Machine-learning estimates, not calculations

Within estimated HSE06, fluorine replacing an oxygen atom paired with a cobalt atom at an interstitial site in monoclinic HfO2 (P21/c) (remark: shallow levels aren't counted) is found to have a transition level for +1/0 relative to the VBM of 4.7 eV.

The Ag_Al-V_Al complex in θ-Al2O3 was studied in ML-predicted HSE06 (remark: shallow levels aren't counted), where its E(-4/-5) − E_VBM equals 3.3 eV.